ML estimates for materials that may not exist (not first-principles results).

* orthorhombic lanthanum gallium selenide La3GaSe6 [Cmc21]: ML-r2SCAN and r2SCAN+rVV10 ionic contribution to the dielectric constant 7.0
* cubic Na8Pd4S7Te [P213]: ML-r²SCAN ionic contribution to the dielectric constant 5.5
* Ca4TbO(BO3)3 [Cm]: ML-r²SCAN ionic contribution to the dielectric constant 7.6
* α-As2Cu2O7: ML-r2SCAN and HSE06 ionic contribution to the dielectric constant 4.50
* monoclinic praseodymium tantalum oxide PrTaO4 [P21/c]: ML-r²SCAN ionic contribution to the dielectric constant 36.7
* monoclinic Ga4O28Ru2Sb2Sn13 [C2/m]: ML-r2SCAN+U and HSE06 ionic contribution to the dielectric constant 12.4
* monoclinic BeLi2SiTe4 [P2/c]: ML-r²SCAN ionic contribution to the dielectric constant 2.43
* monoclinic B3O10TbZn4 [Cm]: ML-r²SCAN ionic contribution to the dielectric constant 7.3
* GaGeTe3 [P-31m]: ML-r2SCAN and r2SCAN+rVV10 ionic contribution to the dielectric constant 9.8
* VO(SO4) [C2]: ML-r2SCAN+U and HSE06 ionic contribution to the dielectric constant 5.1
* rhombohedral calcium cerium nitride CaCeN2 [R-3m]: ML-r²SCAN ionic contribution to the dielectric constant 35.2
* orthorhombic cesium samarium zinc telluride CsSmZnTe3 [Cmcm]: ML-r2SCAN and r2SCAN+rVV10 ionic contribution to the dielectric constant 5.7
* monoclinic Lu3O17Pr2Sr2Ta3 [C2/c]: ML-r²SCAN ionic contribution to the dielectric constant 22.2
* Al3InGa12P16 [Pm]: ML-r²SCAN ionic contribution to the dielectric constant 2.16
* orthorhombic AlBMgO4 [Pccn]: ML-r²SCAN ionic contribution to the dielectric constant 5.2
* MgZrN2 [R-3m]: ML-r²SCAN ionic contribution to the dielectric constant 41.4